Estimates, from a fitted model

Columns: ML-estimated bandgap [electron-volts]; ML-estimated Vickers hardness [GPa]; ML-estimated enthalpy of formation [eV/atom]
Ca₄Gd₂Ti₃Al₆O₂₂: 3.91, 11, -3.49
V₁.₉₆Ho₀.₀₄O₅: 2.16, 5.3, -2.33
P-3m1 Zn₂Co₂O₅: 1.74, 9, -1.50
Zn₀.₆Cd₀.₄Se: 2.18, 1.2, -0.80
In₃AgAs₂Se₂: 0.50, 2.1, -0.38
K₁.₉₅H₀.₀₅SeBr₆: 2.05, 0.74, -0.96
Mn0.35Fe0.65Al2O4: 3.49, 12, -2.99
CsKS: 3.22, 0.59, -1.32
Cs2As2PdSe6: 1.29, 0.9, -0.60
K₂ZrHgSe₄: 2.11, 1.2, -1.21
CuSc₂S₄: 1.13, 3.9, -1.66
Si0.8Sn0.2: 0.79, 7.3, 0.02
Ho6SeO12: 4.01, 10, -3.36
BaRuO₂Br: 1.33, 3.7, -1.94
Pnma BaFe₂S₀.₂₆Se₂.₇₄: 0.23, 1.6, -1.05
Cu₀.₀₈Ar₀.₉₂: 9.18, 0.47, -0.63
Ce₄Si₃S₁₁.₈₅Se₀.₁₅: 2.64, 3.1, -1.77
Cs9Al4InP8: 1.65, 2.1, -0.69
Sc₀.₆Ga₀.₄N: 2.62, 14, -1.46
CuZn(CN)₄: 4.34, 1.9, 0.23
Na₃Mg(AlO₂)₅: 5.76, 6.7, -3.08
Na₀.₉₅Rb₀.₀₅Br: 6.92, 0.14, -1.88
Sr₀.₈₅Pb₀.₁₅GeS: 1.21, 3.1, -1.23
ZnTi₅Cd₁₇O₁₆: 1.55, 4.4, -1.61